Estimates, from a fitted model

# ML-estimated band gap [electron volts]; ML-estimated high-frequency dielectric constant; ML-estimated volume per atom [Å³]
Cd0.02Ga0.98Sb0.8Te0.2 is 0.81 13.7 28.6
KEuNb4O11.52Te0.48 is 2.09 5.1 13.52
CsIrBr3 is 1.91 3.93 32.2
Cs2HgTe1.6In0.4 is 2.03 5.0 43.7
CsPbI0.86Br2.14 is 2.21 4.46 40.7
FeH4NCl3 is 3.48 2.98 14.13
MnAlH0.05C4.95Br2O5 is 3.98 2.73 19.30
Sr0.75Ba0.25LiB5O9 is 5.92 2.63 10.58